According to ML-r2SCAN + spin-orbit coupling, trigonal BaCu2Se2 in P-3m1 has a r2SCAN E_g w/ SOC of 0.91 eV.
At the ML-r2SCAN + spin-orbit coupling level, monoclinic C10H7F3Se2O2 in P21 shows a r2SCAN E_g w/ SOC of 2.81 eV.
At the ML-r2SCAN + spin-orbit coupling level, RbCsZnSn in P21 shows a r2SCAN E_g w/ SOC of 0.72 eV.
According to ML-r2SCAN + spin-orbit coupling, tetragonal Al4CuGaSe8 in P-42m has a r2SCAN E_g w/ SOC of 1.26 eV.
According to ML-r2SCAN + spin-orbit coupling, C6H5ClN2O2 in P-1 has a r2SCAN E_g w/ SOC of 2.32 eV.
According to ML-r2SCAN + spin-orbit coupling, orthorhombic P3Sr3Tl in Cmce has a r2SCAN E_g w/ SOC of 0.80 eV.
According to ML-r2SCAN + spin-orbit coupling, monoclinic AlAu2FeSe4 in C2 has a r2SCAN E_g w/ SOC of 0.70 eV.
At the ML-r2SCAN + spin-orbit coupling level, Y2MoWN6 in P1 shows a r2SCAN E_g w/ SOC of 1.76 eV.
At the ML-r2SCAN + spin-orbit coupling level, orthorhombic Ag2BaO14Si4Ti2 in Ima2 shows a r2SCAN E_g w/ SOC of 2.76 eV.
At the ML-r2SCAN + spin-orbit coupling level, trigonal BiGaMg8O12 in P-3 shows a r2SCAN E_g w/ SOC of 2.63 eV.
At the ML-r2SCAN + spin-orbit coupling level, RbSr2MgCd4Sb4P in Pmm2 shows a r2SCAN E_g w/ SOC of 0.40 eV.
At the ML-r2SCAN + spin-orbit coupling level, monoclinic SnTe4ThTl2 in P2/m shows a r2SCAN E_g w/ SOC of 0.66 eV.
According to ML-r2SCAN + spin-orbit coupling, cubic O6ScSr2V in Fm-3m has a r2SCAN E_g w/ SOC of 1.60 eV.
According to ML-r2SCAN + spin-orbit coupling, rhombohedral AgRhS2 in R-3m has a r2SCAN E_g w/ SOC of 0.86 eV.
According to ML-r2SCAN + spin-orbit coupling, cubic Hf2Nd2O5Te2 in P213 (remark: 4f levels left out) has a r2SCAN E_g w/ SOC of 1.87 eV.
According to ML-r2SCAN + spin-orbit coupling, BaCaZnS3 in Cmcm has a r2SCAN E_g w/ SOC of 2.58 eV.
At the ML-r2SCAN + spin-orbit coupling level, hexagonal F8TeTi in P63/mmc shows a r2SCAN E_g w/ SOC of 4.01 eV.
At the ML-r2SCAN + spin-orbit coupling level, tetragonal BaHO3ScSr in P4/nmm shows a r2SCAN E_g w/ SOC of 3.92 eV.
According to ML-r2SCAN + spin-orbit coupling, tetragonal CdNa2O4 in I41/amd has a r2SCAN E_g w/ SOC of 1.62 eV.
At the ML-r2SCAN + spin-orbit coupling level, RhAcO3 in R-3c shows a r2SCAN E_g w/ SOC of 0.58 eV.
According to ML-r2SCAN + spin-orbit coupling, triclinic O18Sc7Ta3 in P1 has a r2SCAN E_g w/ SOC of 4.08 eV.
According to ML-r2SCAN + spin-orbit coupling, monoclinic BF7Sn2 in P21/c has a r2SCAN E_g w/ SOC of 4.70 eV.
At the ML-r2SCAN + spin-orbit coupling level, KRb3Tl2Zn3H4F8 in Cm shows a r2SCAN E_g w/ SOC of 3.95 eV.
At the ML-r2SCAN + spin-orbit coupling level, monoclinic LiNa2Sc3Se6 in C2/m shows a r2SCAN E_g w/ SOC of 1.50 eV.
According to ML-r2SCAN + spin-orbit coupling, monoclinic CoFeLi3S4 in Cm has a r2SCAN E_g w/ SOC of 0.76 eV.
According to ML-r2SCAN + spin-orbit coupling, monoclinic C6H8O6W in C2/m has a r2SCAN E_g w/ SOC of 2.98 eV.
According to ML-r2SCAN + spin-orbit coupling, rhombohedral AlO6SbSr2 in R-3 has a r2SCAN E_g w/ SOC of 3.46 eV.
At the ML-r2SCAN + spin-orbit coupling level, tetragonal IIn2O4Sc in P4/mmm shows a r2SCAN E_g w/ SOC of 1.51 eV.
At the ML-r2SCAN + spin-orbit coupling level, monoclinic AsIn3Se3 in Cm shows a r2SCAN E_g w/ SOC of 0.47 eV.
According to ML-r2SCAN + spin-orbit coupling, triclinic C8H18N12 in P-1 has a r2SCAN E_g w/ SOC of 3.91 eV.
According to ML-r2SCAN + spin-orbit coupling, monoclinic Ba2CaI12Sr3 in P2/m has a r2SCAN E_g w/ SOC of 3.77 eV.
At the ML-r2SCAN + spin-orbit coupling level, tetragonal MoN5Sc3 in I4/mcm shows a r2SCAN E_g w/ SOC of 0.53 eV.